amorphous Sb₃₆Ge₁₇Si₁₃Se₃₄
functional: ML-HSE06 hybrid DFT
remark: a learned potential made the glass
predicted band gap excluding tail states: 1.52 eV

amorphous Al₀.₄₄Si₀.₃₇Y₀.₁₃Sc₀.₀₆O₁.₀₀₇N₀.₄₅₂
functional: ML-HSE06 hybrid DFT
remark: a learned potential made the glass
predicted band gap Eg including band-tail states: 4.33 eV

amorphous Al₀.₅₄Si₀.₄₆O₀.₉₇₆N₀.₅₀₃
functional: ML-r2SCAN meta-GGA
remark: a learned potential made the glass
predicted band gap Eg including band-tail states: 3.42 eV

amorphous Al₀.₅₃Si₀.₄Ti₀.₀₇O₁.₁₇₇N₀.₃₇₂
functional: ML-r2SCAN meta-GGA
remark: a learned potential made the glass
predicted band gap Eg including band-tail states: 2.40 eV

amorphous 23.5Sc₂O₃–42SiO₂–34.6MgO (mol%)
functional: ML-HSE06 hybrid DFT
remark: a learned potential made the glass
predicted band gap Eg including band-tail states: 5.44 eV

amorphous Mg43Si38Al19 oxide
functional: ML-HSE06 hybrid DFT
remark: a learned potential made the glass
predicted band gap Eg including band-tail states: 5.31 eV

amorphous 61.7La₂O₃–33.3SiO₂–5Y₂O₃ (mol%)
functional: ML-r2SCAN meta-GGA
remark: a learned potential made the glass
predicted band gap Eg including band-tail states: 4.10 eV

amorphous Si19Sb13S68
functional: ML-HSE06 hybrid DFT
remark: a learned potential made the glass
predicted band gap excluding tail states: 3.00 eV

amorphous S87Ti13 oxynitride with 20% N
functional: ML-r2SCAN meta-GGA
remark: a learned potential made the glass
predicted band gap Eg including band-tail states: 2.08 eV

amorphous Mg oxynitride with 23% N
functional: ML-r2SCAN meta-GGA
remark: a learned potential made the glass
predicted band gap Eg including band-tail states: 2.13 eV

amorphous Si₀.₉₄Al₀.₀₆O₁.₇₉₈N₀.₁₁₅
functional: ML-HSE06 hybrid DFT
remark: a learned potential made the glass
predicted band gap Eg including band-tail states: 5.55 eV

amorphous Mg40Si36Al24 oxide
functional: ML-HSE06 hybrid DFT
remark: a learned potential made the glass
predicted band gap Eg including band-tail states: 5.30 eV

amorphous 47.1MgO–17.6Ta₂O₅–35.3TeO₂ (mol%)
functional: ML-r2SCAN meta-GGA
remark: a learned potential made the glass
predicted band gap Eg including band-tail states: 3.18 eV

amorphous 63.2GeO₂–33.2SrO–3.6Ta₂O₅ (mol%)
functional: ML-r2SCAN meta-GGA
remark: a learned potential made the glass
predicted band gap Eg including band-tail states: 3.69 eV

amorphous Al₁₁Sb₁₄Te₇₅
functional: ML-HSE06 hybrid DFT
remark: a learned potential made the glass
predicted band gap excluding tail states: 1.26 eV

amorphous Si93Au7 oxide
functional: ML-r2SCAN meta-GGA
remark: a learned potential made the glass
predicted band gap Eg including band-tail states: 4.37 eV

amorphous Ge68Sr20Y12 oxide
functional: ML-HSE06 hybrid DFT
remark: a learned potential made the glass
predicted band gap Eg including band-tail states: 4.69 eV

amorphous Ge₂₀Te₄₀Se₄₀
functional: ML-HSE06 hybrid DFT
remark: a learned potential made the glass
predicted band gap excluding tail states: 1.69 eV

amorphous Ge₂₂Te₇₈
functional: ML-r2SCAN+D3
remark: a learned potential made the glass
predicted band gap excluding tail states: 0.92 eV

amorphous Si₂₅As₁₄S₆₁
functional: ML-r2SCAN+D3
remark: a learned potential made the glass
predicted band gap excluding tail states: 2.67 eV

amorphous 67.9La₂O₃–15.6Ta₂O₅–16.5SiO₂ (mol%)
functional: ML-HSE06 hybrid DFT
remark: a learned potential made the glass
predicted band gap Eg including band-tail states: 5.04 eV

amorphous Ga₄₄As₂₂Se₃₄
functional: ML-r2SCAN+D3
remark: a learned potential made the glass
predicted band gap excluding tail states: 1.83 eV

amorphous As₂₅Ge₄₂Se₃₃
functional: ML-r2SCAN+D3
remark: a learned potential made the glass
predicted band gap excluding tail states: 1.30 eV

amorphous 67.5SrO–23.2Ga₂O₃–9.3Sc₂O₃ (mol%)
functional: ML-r2SCAN meta-GGA
remark: a learned potential made the glass
predicted band gap Eg including band-tail states: 3.47 eV